Values estimated by a neural network for possibly hypothetical materials.

Q: What does ML-DFT (PBEsol) give for SrCo2As2 (I4/mmm)?
A: The ρ(300 K) is 30.4 μΩ cm.

Q: What does ML-DFT (r2SCAN) give for Ru2Ir (I4/mmm)?
A: The ρ(300 K) is 6.8 μΩ cm.

Task: estimate the ML-DFT (r2SCAN) result for La15Y4Ga6CoAu6 (I-4).
Answer: ρ(300 K) 311 μΩ cm

Task: estimate the ML-DFT (r2SCAN) result for Ba8Sr3AgAu9 (P2).
Answer: ρ(300 K) 66 μΩ cm

Q: What does ML-DFT (PBEsol) give for Hf3Ge2 (P4/mbm)?
A: The ρ(300 K) is 39.1 μΩ cm.

Task: estimate the ML-DFT (r2SCAN) result for La3Al4Ga2Fe5Si3 (R-3m).
Answer: ρ(300 K) 100 μΩ cm

Q: What does ML-DFT (PBEsol) give for CuMnS2 (P42_12)?
A: The ρ(300 K) is 91 μΩ cm.

Task: estimate the ML-DFT (PBEsol) result for Tc2FeSn3 (Cmmm).
Answer: ρ(300 K) 50 μΩ cm

Task: estimate the ML-DFT (PBEsol) result for Ca4HfTa3N8 (R-3m).
Answer: ρ(300 K) 35.4 μΩ cm

Q: What does ML-PBEsol+SOC give for Mg4IrRh (I422)?
A: The ρ(300 K) is 19.2 μΩ cm.

Task: estimate the ML-DFT (r2SCAN) result for ScTiN4 (P6/mmm).
Answer: ρ(300 K) 46.4 μΩ cm

Q: What does ML-DFT (r2SCAN) give for MnPt2Zn2 (Cmmm)?
A: The ρ(300 K) is 10.3 μΩ cm.

Task: estimate the ML-DFT (r2SCAN) result for Ta3In16ReRu12 (Im-3m).
Answer: ρ(300 K) 50 μΩ cm

Task: estimate the ML-DFT (r2SCAN) result for SmAuZn (P-62m).
Answer: ρ(300 K) 54 μΩ cm

Task: estimate the ML-DFT (r2SCAN) result for Hf6MoP5 (Cmmm).
Answer: ρ(300 K) 45.8 μΩ cm

Q: What does ML-PBEsol+SOC give for BaAuBi (P63/mmc)?
A: The ρ(300 K) is 64 μΩ cm.

Task: estimate the ML-DFT (r2SCAN) result for Li2PtP (F-43m).
Answer: ρ(300 K) 39.5 μΩ cm

Q: What does ML-DFT (r2SCAN) give for Sc2N4Te (Fd-3m)?
A: The ρ(300 K) is 58 μΩ cm.

Task: estimate the ML-DFT (PBEsol) result for Ru2CoSi (Fm-3m).
Answer: ρ(300 K) 17.4 μΩ cm

Q: What does ML-DFT (r2SCAN) give for Fe3Co5Ir2Rh2W2 (P2_1/m)?
A: The ρ(300 K) is 46.0 μΩ cm.

Q: What does ML-DFT (PBEsol) give for CdTiAl (P4/nmm)?
A: The ρ(300 K) is 22.1 μΩ cm.

Q: What does ML-DFT (r2SCAN) give for CoCa2C12As (P-3m1)?
A: The ρ(300 K) is 9.9 μΩ cm.

Q: What does ML-DFT (r2SCAN) give for ZrNiZn2 (Pmmn)?
A: The ρ(300 K) is 36.7 μΩ cm.

Task: estimate the ML-DFT (r2SCAN) result for Pr4Cu3NiGe6 (P-1).
Answer: ρ(300 K) 45.0 μΩ cm

Q: What does ML-DFT (r2SCAN) give for Sc4Ga12Co3Ni6Os (Pmmn)?
A: The ρ(300 K) is 41.7 μΩ cm.

Q: What does ML-DFT (r2SCAN) give for Y12Mg2Ir3Rh (C2/m)?
A: The ρ(300 K) is 161 μΩ cm.

Q: What does ML-DFT (r2SCAN) give for Cu3BSe4 (P-43m)?
A: The ρ(300 K) is 47 μΩ cm.

Q: What does ML-DFT (r2SCAN) give for FeGa2Sn (P-1)?
A: The ρ(300 K) is 77 μΩ cm.

Task: estimate the ML-DFT (r2SCAN) result for Mg7Ti7Ga5Si8 (Immm).
Answer: ρ(300 K) 49 μΩ cm

Task: estimate the ML-DFT (r2SCAN) result for Sc2GaBi3 (P-4m2).
Answer: ρ(300 K) 33.6 μΩ cm

Task: estimate the ML-PBEsol+SOC result for Li4Fe16CN5 (I4mm).
Answer: ρ(300 K) 80 μΩ cm

Q: What does ML-DFT (r2SCAN) give for Mn6Al3As2Pd34 (P1)?
A: The ρ(300 K) is 33.3 μΩ cm.